Estimates from a network trained on simulations for real and hypothetical materials

BaZrO3(100) contacted by SrNb4O6(001) | ML-r2SCAN+rVV10 with HSE06 band edges (remark: this method failed a lab check) | p-type SBH: 3.9 eV
KCl(100) contacted by TaB2(10-12) | ML-r2SCAN+rVV10 with HSE06 band edges (remark: this method failed a lab check) | p-type SBH: 5.0 eV
SiSe2(100) contacted by Co2MnSi(111) | ML-r2SCAN+rVV10 with HSE06 band edges (remark: this method failed a lab check) | p-type SBH: 1.7 eV
AgAlS2(101) contacted by YZn(100) | ML-r2SCAN+rVV10 with HSE06 band edges (remark: this method failed a lab check) | p-type SBH: 2.4 eV